Learned estimates of DFT results for real and hypothetical materials (not first-principles results):

crystal & functional & mass density [g cm⁻³] \\
\hline
Si-Sr-O-N glass (cation ratio Si:Sr = 92:8, N/(N+O) = 0.35) & an ML model of a learned potential & 2.8 \\
Ga–Ge–Sb–Te glass (7 at.% Ga, 5 at.% Ge, 5 at.% Sb and 83 at.% Te) & an ML model of a learned potential & 5.7 \\
amorphous Sb44Y35Al21 oxynitride with 7% N & an ML model of a learned potential & 4.8 \\
Si-Ta-Ti-O-N glass (cation ratio Si:Ta:Ti = 65:22:13, N/(N+O) = 0.22) & an ML model of a learned potential & 3.7 \\
Ga–As–Se–S glass (13 at.% Ga, 24 at.% As, 29 at.% Se and 34 at.% S) & an ML model of a learned potential & 3.7 \\
Si–Te glass (53 at.% Si and 47 at.% Te) & an ML model of a learned potential & 4.0 \\
Mg-Si-O-N glass (cation ratio Mg:Si = 74:26, N/(N+O) = 0.25) & an ML model of a learned potential & 2.9 \\
MgAlTaSiOx glass (Mg:Al:Ta:Si = 43:32:18:7) & an ML model of a learned potential & 4.3 \\
As–Sb–Se glass (10 at.% As, 25 at.% Sb and 65 at.% Se) & an ML model of a learned potential & 4.9 \\
Si-Al-La-O-N glass (cation ratio Si:Al:La = 58:32:10, N/(N+O) = 0.33) & an ML model of a learned potential & 3.2 \\
Si-Ta-La-O-N glass (cation ratio Si:Ta:La = 55:28:17, N/(N+O) = 0.28) & an ML model of a learned potential & 5.0 \\
As–Sb–Te glass (38 at.% As, 24 at.% Sb and 38 at.% Te) & an ML model of a learned potential & 5.6 \\
amorphous Y38La31Si31 oxynitride with 18% N & an ML model of a learned potential & 5.0 \\
SiLaAlOx glass (Si:La:Al = 58:32:10) & an ML model of a learned potential & 3.7 \\
Si–Sb–Te–Se glass (17 at.% Si, 6 at.% Sb, 60 at.% Te and 17 at.% Se) & an ML model of a learned potential & 4.7 \\
amorphous As70Al15Y8Ti7 oxynitride with 5% N & an ML model of a learned potential & 3.7 \\
amorphous Si91La5Al4 oxide & an ML model of a learned potential & 2.4 \\
SiYTaOx glass (Si:Y:Ta = 62:26:12) & an ML model of a learned potential & 3.7 \\
As–Se–S glass (45 at.% As, 9 at.% Se and 46 at.% S) & an ML model of a learned potential & 3.3 \\
Ge–Te–Se glass (21 at.% Ge, 70 at.% Te and 9 at.% Se) & an ML model of a learned potential & 5.2 \\
amorphous Si35Te65 & an ML model of a learned potential & 4.2 \\
GeYOx glass (Ge:Y = 60:40) & an ML model of a learned potential & 4.3 \\
AlTaSiOx glass (Al:Ta:Si = 48:30:22) & an ML model of a learned potential & 4.3 \\
AlSiSrTiOx glass (Al:Si:Sr:Ti = 41:37:13:9) & an ML model of a learned potential & 2.8 \\